Machine-learning estimates, not calculations

| compound | case | functional | remark | result |
|---|---|---|---|---|
| ferroelectric orthorhombic hafnium dioxide | Mg-Mn pair (Mg<sub>Hf</sub>–Mn<sub>i</sub>) | ML-hybrid DFT (HSE06) | shallow levels aren't counted | ε(2+/+) − E<sub>v</sub> 2.1 eV |
| 4H-carborundum | Cl-P pair (ClSi–PSi) | ML-predicted hybrid DFT (HSE06) | - | E<sub>bind</sub> (Cl<sub>Si</sub>[-] + P<sub>Si</sub>[+] -> (Cl<sub>Si</sub>-P<sub>Si</sub>)[0], positive if bound) 0.94 eV |